Rough figures, taken from calculations and perturbed at random

{"formula": "monoclinic ZrO2", "case": "nearest-neighbour pair of substitutional Mg on the Zr site and substitutional Nb on the Zr site", "xc": "approximate HSE06", "binding energy with pair and constituents neutral [eV]": 2.6}
{"formula": "tetragonal rutile SnO2", "case": "H at an interstitial site immediately neighbouring the N_O substitutional defect", "xc": "approximate HSE06", "binding energy of the neutral pair [eV]": 2.3}
{"formula": "4H-SiC", "case": "complex of the P_Si substitutional defect and the C interstitial at nearest-neighbour separation", "xc": "approximate HSE06", "reaction energy gain for P_Si(+1) + C_i(+2) → P_Si–C_i(+3) [eV]": -1.55}
{"formula": "alpha-Al2O3", "sg": "R-3c", "case": "first-neighbour pair formed by substitutional Mg on the Al site and a single Mg atom replacing Al", "xc": "approximate HSE06", "binding energy evaluated at mid-gap [eV]": -0.65}
{"formula": "polar orthorhombic HfO2", "case": "F on O's site next to a vacancy of O", "xc": "approximate HSE06", "complex binding energy with E_F at the host's own trapped hole's level [eV]": -0.25}
{"formula": "cubic GaP", "case": "single Si atom replacing Ga paired with substitutional N on the P site at nearest-neighbour distance", "xc": "approximate HSE06", "charge-neutral pair binding energy [eV]": 0.44}
{"formula": "wurtzite GaN", "case": "Mg on Ga's site next to interstitial H", "xc": "approximate HSE06", "binding energy when E_F lies at the valence band's top [eV]": 0.94}
{"formula": "beta-Si3N4", "case": "Ge at a site normally held by Si in the first coordination shell of Al substituting for Si", "xc": "approximate HSE06", "binding energy (positive if they attract) (between neutral defects) [eV]": 0.31}
{"formula": "rhombohedral perovskite LaAlO3", "case": "V_La vacancy beside a nitrogen atom occupying an oxygen site", "xc": "approximate HSE06", "defect-pair binding energy for N_O(+3) + v_La(-2) → N_O–v_La(+1) [eV]": 3.91}
{"formula": "zinc-blende SiGe", "sg": "F-43m", "case": "B_Ge-B_Ge pair, an ordered alloy", "xc": "approximate HSE06", "E_B (neutral) [eV]": -0.13}
{"formula": "wurtzite ZnO", "sg": "P63mc", "case": "Ga_Zn substitution next to a Sn_Zn substitution", "xc": "approximate HSE06", "complex binding energy with E_F at mid-gap [eV]": -0.44}
{"formula": "beta-Ga2O3", "case": "C_O-In_Ga pair", "xc": "approximate HSE06", "binding energy of the 0 complex [eV]": -0.08}
{"formula": "zinc-blende CdTe", "sg": "F-43m", "case": "V_Cd vacancy beside In substituting for Cd", "xc": "approximate HSE06", "binding energy for In_Cd(+1) + v_Cd(-2) → In_Cd–v_Cd(-1) [eV]": 1}
{"formula": "α-quartz SiO2", "case": "Al_Si-Na_i pair", "xc": "approximate HSE06", "defect-pair binding energy for Al_Si(0) + Na_i(+1) → Al_Si–Na_i(+1) [eV]": 0}
{"formula": "silicon", "case": "one Se atom in place of a host Si atom and an interstitial Ni atom side by side", "xc": "approximate HSE06", "binding energy when E_F lies at the valence band's top [eV]": -0.02}
{"formula": "quartz-type GeO2", "case": "extra, interstitial H atom beside Y substituting for Ge", "xc": "approximate HSE06", "remark": "Y_Ge can rearrange into a lower defect", "binding energy (positive if they attract) (Y_Ge(-1) + H_i(+1) → Y_Ge–H_i(0)) [eV]": 1.54}
{"formula": "ZnTe", "sg": "F-43m", "case": "Cl-on-Te substitution with a single Al atom replacing Zn as its nearest neighbour", "xc": "approximate HSE06", "remark": "the host may rearrange around Al_Zn–Cl_Te(0); Al_Zn–Cl_Te can rearrange into a lower defect; the host may rearrange around Cl_Te(-1)", "binding energy (positive if they attract) (Al_Zn(+1) + Cl_Te(-1) → Al_Zn–Cl_Te(0)) [eV]": 0.46}
{"formula": "Cu2O", "sg": "Pn-3m", "case": "nearest-neighbour configuration of N at a site normally held by O and the O monovacancy", "xc": "approximate HSE06", "binding energy (positive if they attract) (N_O(-1) + v_O(0) → N_O–v_O(-1)) [eV]": 0.24}
{"formula": "2H-WSe2", "case": "complex of a V_W vacancy and interstitial H", "xc": "approximate HSE06", "association energy for v_W(0) + H_i(+1) → v_W–H_i(+1) [eV]": 0.41}
{"formula": "orthorhombic Si2N2O", "case": "C_N substitutional defect next to substitutional O on the N site", "xc": "approximate HSE06", "remark": "C_N–O_N(0) has rearranged away from the named sites", "charge-conserving binding energy for C_N(-1) + O_N(+1) → C_N–O_N(0) [eV]": 1.36}
{"formula": "Hf0.5Zr0.5O2 in hafnia's polar orthorhombic form, with Hf and Zr in alternate (001) planes", "case": "Sc substituting for Hf adjacent to C substituting for O", "xc": "approximate HSE06", "remark": "the host may rearrange around C_O–Sc_Hf(+3); the host may rearrange around C_O(+4)", "fixed-charge binding energy (q = +3) [eV]": 0.78}
{"formula": "zinc-blende GaAs", "case": "C_As-Ga_As pair", "xc": "approximate HSE06", "binding energy (positive if they attract) (C_As(-1) + Ga_As(+1) + h⁺ → C_As–Ga_As(+1)) [eV]": 0.64}
{"formula": "In0.5Ga0.5As, with In and Ga in alternate (001) planes (the real alloy is mostly random)", "case": "Sn on the In sublattice directly beside a vacancy left by a missing In atom", "xc": "approximate HSE06", "remark": "Sn_In–v_In can rearrange into a lower defect; v_In can rearrange into a lower defect", "defect-pair binding energy for Sn_In(+1) + v_In(-2) + e⁻ → Sn_In–v_In(-2) [eV]": 0.66}
{"formula": "zinc-blende InP", "case": "Be_In substitutional defect with a single P atom replacing In as its nearest neighbour", "xc": "approximate HSE06", "reaction energy gain for Be_In(-1) + P_In(+2) → Be_In–P_In(+1) [eV]": 0.69}
{"formula": "hexagonal La2O3", "case": "F_O-Hf_La complex", "xc": "approximate HSE06", "remark": "a level of F_O(0) may be missing", "reaction energy gain for F_O(0) + Hf_La(-1) → F_O–Hf_La(-1) [eV]": 1.05}
{"formula": "cubic Y2O3", "sg": "Ia-3", "case": "complex of Zr in place of one Y atom and a Zr_Y substitution", "xc": "approximate HSE06", "energy released by the reaction Zr_Y(-1) + Zr_Y(-1) → Zr_Y–Zr_Y(-2) [eV]": -0.02}
{"formula": "InGaZnO4", "sg": "P2/m", "case": "N occupying one O site as a nearest neighbour of Al on the Ga sublattice, an ordered alloy", "xc": "approximate HSE06", "remark": "Al_Ga–N_O(+5) may not be converged; N_O(+5) may not be converged", "defect-pair binding energy for Al_Ga(0) + N_O(+5) → Al_Ga–N_O(+5) [eV]": 0.15}
{"formula": "anatase (TiO2)", "case": "complex of an Al_Ti substitution and Nb replacing a Ti atom", "xc": "approximate HSE06", "binding energy in the neutral charge state [eV]": 2.85}
{"formula": "HfSiO4", "sg": "I41/amd", "case": "H interstitial and the Si vacancy side by side", "xc": "approximate HSE06", "remark": "v_Si(-4) may not be converged; v_Si can rearrange into a lower defect", "binding energy at E_F = the conduction band's bottom [eV]": -1.38}